ML-r²SCAN+rVV10 gives a La3NTe(010) slab [Cmcm] a specific surface energy of 0.78 J/m^2.
ML-DFT (r2SCAN) gives the (11-24) surface of Ni3SnSb [P-6m2] a specific surface energy of 1.28 J/m^2.
an ML model of a dielectric-dependent hybrid with spin–orbit coupling gives LaScO3/AgNbO3 on SrSnO3(001) (remark: this method failed a lab check) a valence band step from AgNbO3 to LaScO3 of -0.86 eV.
ML-r²SCAN with HSE06's shift gives amorphous 95.3HfO2–4.7Nb2O5 (mol%) (remark: a learned potential made the glass; this method failed a lab check) a predicted band gap energy by the Tauc method of 4.54 eV.